Rough figures, taken from calculations and perturbed at random

We ran approximate hybrid DFT (HSE06) on a defect pair of Hf-site Y and O-site N (YHf–NO) in polar orthorhombic hafnium oxide (No. 29) and found that its binding energy Eb for (N(O)–Y(Hf))• from N(O)•• + Y(Hf)′ (isolated defects minus complex) is 0.39 eV.